Surrogate-model predictions for materials that may not exist (not calculations).

Calculations on cubic Al(100)/orthorhombic YAlO₃(001) with ML-r²SCAN+rVV10 (remark: this method failed a lab check) yield a work per unit area to separate the interface into two free surfaces of 1.37 J/m^2.

Calculations on La-terminated La₂SiO₅(010) with a Pb(001) overlayer with ML-r²SCAN+rVV10 (remark: this method failed a lab check) yield a reversible work per unit area to separate the interface into two free surfaces of 0.45 J/m^2.

With ML-DFT (r2SCAN), we obtain for PtAu2S5 (Pmma) a formation energy of -0.16 eV/atom.

Calculations on interstitial Ni in PbO (P4/nmm) with ML-r²SCAN+rVV10 with HSE06 band edges (remark: further charges may be stable) yield a (1+/0) level relative to the valence band maximum of 1.45 eV.

Calculations on a native S interstitial in Sc₂MgS₄ thiospinel (optimal growth conditions for forming the defect) with ML-r²SCAN+rVV10 with HSE06 band edges (remark: further charges may be stable) yield a formation energy ΔEf with the Fermi level at the center of the bandgap of 1.36 eV.

Calculations on Nb₂O₅(100) with an Al(001) overlayer with ML-r²SCAN+rVV10 with HSE06 band edges yield a barrier height ΦBn of 0.32 eV.

With ML-r²SCAN+D3, we obtain for amorphous Ga9As19Te72 (remark: a learned potential made the glass) an energy of formation (E_form) of 0.03 eV/atom.

With ML-DFT (r2SCAN), we obtain for YCdIn₂AgS₅ (P31m, #157) an estimated bandgap energy of 0.82 eV.

Calculations on BaAl₂Ge₂O₈ feldspar with ML-DFT (r2SCAN) yield an average electron effective mass of 0.46 m_0.

With ML-DFT (r2SCAN), we obtain for a dilute Sr solute in Al (Fm-3m) a heat of solution ΔH_sol from the pure element of 1.71 eV.

With ML-DFT (r2SCAN), we obtain for F solute in hcp Co at 600 K a free energy change per solute atom on segregation from the bulk to grain boundaries of -1.13 eV.

Calculations on Cs₂Ni₃SnF₁₂ (P2₁/c, #14) with ML-DFT (r2SCAN) yield a hole eff. mass of 21.1 m_0.

With ML-r²SCAN+rVV10 with HSE06 band edges, we obtain for single-layer ZrNCl/Cd(0001) (remark: this method failed a lab check) a barrier height ΦBn of 0.12 eV.

Calculations on YLu₂Mg₄Pd₃ (Pm3̄m, #221) with ML-r²SCAN+rVV10, quasi-harmonic to first order yield a mean linear thermal expansion coefficient at room temperature from r2SCAN of 13.1 ×10⁻⁶ K⁻¹.

With ML-r²SCAN, quasi-harmonic to first order, we obtain for Tl₂Zn₂TeSCl₂O₈ (P2₁/c, #14) a mean linear thermal expansion coefficient at room temperature from r2SCAN of 17.9 ×10⁻⁶ K⁻¹.

With ML-r²SCAN with HSE06 band edges, we obtain for La on Hg's site in MgHgSi2P4 (I-4) (in the growth that favours it most) (remark: further charges may be stable) a formation energy ΔEf with the Fermi level at the center of the bandgap of 1.94 eV.

With ML-DFT (r2SCAN), we obtain for the (001) surface of K2CrO4 (Pnma) (from the bulk band edges) an ionization energy of 5.76 eV.

With ML-DFT (r2SCAN), we obtain for Sr₅AgIn₄ (001) (P4/mmm, #123) a work function of 3.46 eV.

Calculations on the (011) surface of Ba3PmUSn10Ru2 (Immm) with ML-r²SCAN+rVV10 yield a specific surface energy of 0.84 J/m^2.

Calculations on P₂S₃ (diphosphorus trisulfide) (P2₁/c, #14) with ML-r²SCAN+rVV10 yield an average LTC at room temperature excluding isotope scattering, from r2SCAN Boltzmann transport calculations of 4.4 W/mK.

With ML-hybrid DFT (HSE06), we obtain for Si64S (P-31m) an estimated bandgap energy of 0.88 eV.

With ML-DFT (r2SCAN), we obtain for a HfGe contact on AlP(110) an interface energy of 0.71 J/m^2.

With ML-DFT (PBEsol), we obtain for SrAg3Au2 (P6/mmm) a bulk modulus B of 88 GPa.

Calculations on La3CoGaS7 (P63) with ML-DFT (r2SCAN) yield a shear modulus μ of 28.0 GPa.

Calculations on Cs₅Be₅V₃P₂S₁₅ (C2/m, #12) with ML-DFT (r2SCAN) yield an ε_inf of 4.13.

Calculations on Pd₃Hg₅Te (P321, #150) with ML-r²SCAN+rVV10 yield an estimated bandgap energy of 0.00 eV.

Calculations on AgV(SO4)2 (Cm) with ML-r²SCAN+U and HSE06 yield an ε_inf of 3.03.

Calculations on amorphous Ag36Ga13Se51 with ML-r²SCAN+rVV10 (remark: a learned potential made the glass) yield an E of 35.0 GPa.

With ML-DFT (r2SCAN), we obtain for Ca₂InVO₆ (P2₁/c, #14) a bulk modulus B of 169 GPa.

With an ML model of a dielectric-dependent hybrid+SOC, we obtain for NaTaO₃/PbSn₀.₅Ti₀.₅O₃, pseudomorphic on LSAT(001) (remark: this method failed a lab check) a CBO (PbSn₀.₅Ti₀.₅O₃ relative to NaTaO₃) of -0.09 eV.

With ML-r²SCAN+rVV10, we obtain for tetragonal Ca₄Sb₂O(001)/orthorhombic Sb₂Se₃(100) (remark: this method failed a lab check) a work per unit area to separate the interface into two free surfaces of 0.41 J/m^2.

With ML-DFT (r2SCAN), we obtain for BaSi₃Se₃ (112̄0) (P6₃/m, #176) a specific surface energy of 0.33 J/m^2.